ML-r2SCAN predicts that Ge2 W3 (P4/mbm) has an ε2^inter(0.75 eV) of 62.

ML-r2SCAN predicts that Pb2CoMo3O12 (R-3m) has an ε2^inter(0.75 eV) of 0.97.

ML-r2SCAN gives Ir1 Ni1 Ti1 Zn1 (Pnma) an ε2^inter(0.75 eV) of 32.3.

ML-r2SCAN predicts that Al1 N2 Y2 (Immm) has an ε2^inter(0.75 eV) of 6.1.

ML-r2SCAN predicts that Ca2 Pt3 Si4 Ta1 (P-4m2) has an ε2^inter(0.75 eV) of 34.4.

ML-r2SCAN predicts that Al1 Cu1 Ir2 Mg3 Zn2 (Amm2) has an ε2^inter(0.75 eV) of 53.

ML-r2SCAN predicts that Ba5 Pb3 Sb1 (P63/mcm) has an ε2^inter(0.75 eV) of 9.2.

ML-r2SCAN predicts that PuHf6 (Pm-3m) has an ε2^inter(0.75 eV) of 56.

ML-r2SCAN predicts that Nb3VMn4 (Pmmm) has an ε2^inter(0.75 eV) of 33.7.

ML-r2SCAN gives Al4 Nb5 Ru1 (P4/mmm) an ε2^inter(0.75 eV) of 53.

ML-r2SCAN predicts that La1 Mg1 Y4 (P63/m) has an ε2^inter(0.75 eV) of 46.7.

ML-r2SCAN predicts that LaAlGa2 (P4/mmm) has an ε2^inter(0.75 eV) of 32.4.

ML-r2SCAN gives La5 Mg4 Rh2 Zr3 (I-42m) an ε2^inter(0.75 eV) of 60.

ML-r2SCAN gives Co1 Pd3 Pt3 W1 (P1) an ε2^inter(0.75 eV) of 77.

ML-r2SCAN gives Cu10 Nb1 Rh12 Ti1 (Cmmm) an ε2^inter(0.75 eV) of 71.

ML-r2SCAN gives As3 Ni7 Sb2 Ta6 Zr3 (P3m1) an ε2^inter(0.75 eV) of 28.1.